{"compound": "interface of In0.1875Al0.5625Ga0.25P with InP (substrate: GaAs(001))", "method": "ML-HSE06 + SOC", "remark": "this method failed a lab check", "electron barrier from the first layer into the second [eV]": -0.16}
{"compound": "interface of Sr0.5Pb0.5TiO3 with CaSnO3 (substrate: KSbO3(001))", "method": "an ML model of a dielectric-dependent hybrid + SOC", "remark": "this method failed a lab check", "hole barrier from the first layer into the second [eV]": 1.85}
{"compound": "lanthanum thulium sulfide (La6TmS8)", "space_group": "Fm-3m, no. 225", "method": "ML-r²SCAN", "plasma energy in r2SCAN [eV]": 3.75}
{"compound": "amorphous HfO1.71N0.19 on a Ge substrate", "method": "ML-r²SCAN with hybrid band edges", "remark": "a learned potential made the glass; this method failed a lab check", "electron barrier [eV]": 2.39}
{"compound": "BaCu2GeTeS3", "space_group": "P1", "method": "ML-r²SCAN+rVV10", "hole mass [m_e]": 0.83}
{"compound": "ZGP", "space_group": "I-42d, no. 122", "system": "Sb_Ge", "method": "ML-DD-RSH-CAM", "remark": "further charges may be stable", "transition level above valence band (+1/0) [eV]": 1.63}
{"compound": "U4Cr4GaAl intermetallic", "space_group": "P2/m, no. 10", "method": "ML-r²SCAN", "shear modulus [GPa]": 55}
{"compound": "CaTl4NiGe4S12", "space_group": "P21, no. 4", "method": "ML-r²SCAN+rVV10", "hole mass [m_e]": 2.94}
{"compound": "copper(II) oxide(010) surface", "space_group": "P21/c, no. 14", "method": "ML-r²SCAN+U", "ionization energy [eV]": 5.76}
{"compound": "monolayer GaSe supported on Sb(0001)", "method": "ML-r²SCAN+rVV10 with HSE06 band edges", "remark": "this method failed a lab check", "electron barrier [eV]": 0.80}
{"compound": "bilayer ZnC4H2O4(H2O)2", "method": "ML-r²SCAN+rVV10", "remark": "this method failed a lab check", "work of separation [J/m²]": 0.621}
{"compound": "CaAs2P", "space_group": "C2/m, no. 12", "method": "ML-r²SCAN", "shear modulus [GPa]": 28.1}
{"compound": "a-ZrO2-Ta2O5-SiO2-Nb2O5 (molar ratio 73.3:14:10.5:2.3)", "method": "ML-r²SCAN", "remark": "a learned potential made the glass", "static dielectric constant": 20.1}
{"compound": "GeO2(10-11) (P3121) on a SrGa2Te4(010) (Cccm) substrate", "method": "ML-r²SCAN+rVV10", "remark": "this method failed a lab check", "work of separation [J/m²]": 0.94}
{"compound": "ZnC4O4·2H2O", "space_group": "C2/c, no. 15", "method": "ML-r²SCAN", "remark": "without LO-TO splitting", "highest zone-center phonon frequency [cm-1]": 3556}
{"compound": "Sr0.5Pb0.5Zr0.75Ti0.25O3/PbTiO3 on LSAT(001)", "method": "an ML model of a dielectric-dependent hybrid + SOC", "remark": "this method failed a lab check", "electron barrier from the first layer into the second [eV]": -0.87}
{"compound": "Ni2ZnAs2", "space_group": "Pnnm", "method": "ML-HSE", "estimated band gap [eV]": 0.00}
{"compound": "strontium lithium aluminum phosphide (Sr2Li8AlP5)", "space_group": "C2/m, no. 12", "system": "Al_P", "method": "ML-r²SCAN+rVV10 with HSE06 band edges", "remark": "further charges may be stable", "transition level above valence band (0/-1) [eV]": 1.00}
{"compound": "film of Ti3AlC2 on GaAs(001)", "method": "ML-r²SCAN", "interface energy [J/m²]": -0.79}
{"compound": "Ag2Zn3Ga3", "space_group": "C2/m", "method": "ML-r²SCAN", "plasma frequency [eV]": 7.28}
{"compound": "ThMnSbN", "space_group": "P4/nmm", "method": "ML-HSE", "electronic permittivity": 11.8}
{"compound": "RuO2(100) (P42/mnm) on a SrS(100) (Fm-3m) substrate", "method": "ML-r²SCAN+rVV10", "remark": "this method failed a lab check", "work of separation [J/m²]": 0.79}
{"compound": "β-wolfram", "system": "isolated Ge solute atom", "method": "ML-r²SCAN", "heat of solution from its element [eV]": 0.83}
{"compound": "OPd(10-12) surface", "space_group": "P63/mmc, no. 194", "method": "ML-GGA-PBEsol", "surface energy [J/m2]": 1.23}